Machine-learning estimates, not calculations

* Pa-3 CuS2(100) on Pm-3m BaSnO3(110): ML-estimated r2SCAN+rVV10 (remark: this method failed a lab check: work of separation) work of separation (WoS) 0.78 J/m2
* Au(001) on Si-ended Mo5Si3(110) (W5Si3 structure): ML-estimated r2SCAN+rVV10 (remark: this method has passed no lab check, and failed one on pairs that react) interfacial cleavage energy 2.38 J/m2
* Be(0001)/BaO-ended BaTiO₃(001) interface: ML-estimated r2SCAN+rVV10 (remark: this method failed a lab check: a work of adhesion's change between two substrates) interfacial cleavage energy 0.82 J/m2
* P4/mmm SrNb4O6(001) on Pn-3m SiC2N4(100): ML-estimated r2SCAN+rVV10 (remark: this method failed a lab check: work of separation) work of separation (WoS) 1.55 J/m2
* Pd(111)/NbN(110) interface: ML-estimated r2SCAN+rVV10 (remark: this method has passed no lab check, and failed one on pairs that react) interfacial cleavage energy 3.9 J/m2
* film of cubic Cs₂PbCl₆(100) on X₁-La₂SiO₅(100): ML-estimated r2SCAN+rVV10 work of separation (WoS) 0.39 J/m2
* film of tetragonal YB₄(100) on hexagonal Dy(0001): ML-estimated r2SCAN+rVV10 work of separation (WoS) 2.99 J/m2
* CuAu(101) on ZnO(11−20) (wurtzite structure): ML-estimated r2SCAN+rVV10 (remark: this method failed a lab check: a work of adhesion's change between two substrates) interfacial cleavage energy 1.17 J/m2
* film of orthorhombic SrH₂(100) on cubic KBr(100): ML-estimated r2SCAN+rVV10 work of separation (WoS) 0.25 J/m2
* Pm-3n Mo3Ga(100) on Pm-3m NbO(100): ML-estimated r2SCAN+rVV10 work of separation (WoS) 4.13 J/m2
* Fm-3m NdTe(100) on Pnma Co2Si(001): ML-estimated r2SCAN+rVV10 work of separation (WoS) 2.12 J/m2
* R-3m PtCoO2(01-12) on P63/mmc WSe2(0001): ML-estimated r2SCAN+rVV10 (remark: this method failed a lab check: work of separation) work of separation (WoS) 0.54 J/m2